Machine-learning estimates, not calculations

With ML-HSE06, we obtain for Fe on C moving with a neighbouring V_C [+1] in SiC (4H) a rate-limiting migration barrier of 4.94 eV.
Calculations on the +1 state of Fe in interstitial configuration in zinc-blende ZnSe with ML-r2SCAN yield a migration energy of 0.37 eV.
Calculations on As on the O site paired with a O vacancy in charge state +3 in HfO2 in P21/c (monoclinic) with ML-predicted HSE06 yield an energy barrier for diffusion (excluding formation) of 2.77 eV.